Machine-learning estimates, not calculations

crystal	symmetry	case	functional	remark	result
corundum (Al2O3)	-	C interstitial defect paired with Al-site Ca (C(i)–Ca(Al))	ML-predicted HSE06	shallow levels aren't counted	transition level above valence band (-1/-2) 5.6 eV
4H-CSi	No. 186	C-site Cu paired with Si-site As (CuC–AsSi)	ML-predicted HSE06	shallow levels aren't counted	transition level above valence band (0/-1) 1.63 eV
c-In2O3	-	Cu interstitial defect paired with O-site N (Cu(i)–N(O))	estimated HSE06	shallow levels aren't counted	transition level above valence band (+1/0) 1.86 eV
ferroelectric orthorhombic HfO2	-	O-site P paired with Hf-site Be (PO–BeHf)	ML-predicted HSE06	shallow levels aren't counted	transition level above valence band (-1/-3) 3.37 eV
m-O2Zr	-	O-site F paired with Zr-site Be (FO–BeZr)	surrogate HSE06	shallow levels aren't counted	transition level above valence band (+1/-1) 1.18 eV